Surrogate-model predictions

Si2N2O [Cmc21], first-neighbour pair formed by the K interstitial and the Li-on-Si substitution
functional: ML-HSE06
binding energy (Fermi level at mid-gap): 3.14 eV

wurtzite GaN [P63mc], Na_i interstitial beside a P atom occupying a N site
functional: ML-estimated HSE06
equilibrium binding energy at the conduction band's bottom: 0.22 eV

cubic GaP, Cl_i-Fe_i complex
functional: ML-predicted HSE06
binding energy (positive if they attract) (Fermi level at the valence band's top): -0.02 eV

cubic Sc2O3 [Ia-3], nearest-neighbour pair of one Se atom in place of a host O atom and a single As atom replacing O
functional: surrogate HSE06
binding energy (positive if they attract) (As_O(-1) + Se_O(0) → As_O–Se_O(-1)): 0.43 eV